Estimates for ideal, clean interfaces

| crystal | theory | remark | work of separation W$_{sep}$ [J/m²] |
|---|---|---|---|
| Ti$_2$GaC(10-10) [P6$_3$/mmc]/AgGaTe$_2$(101) [I-42d] interface | ML-predicted r2SCAN+rVV10 | this method failed a lab check: work of separation | 1.1 |
| Fm-3m Rb2S(111) on P63/m LaBr3(11-20) | ML-predicted r2SCAN+rVV10 | - | 0.3 |
| Ti$_5$Se$_4$(110) [I4/m]/SrTiN$_2$(001) [P4/nmm] interface | ML-predicted r2SCAN+rVV10 | this method failed a lab check: work of separation | 0.6 |
| R-3c TeO3(0001) on R-3c AlF3(10-11) | ML-predicted r2SCAN+rVV10 | - | 1.3 |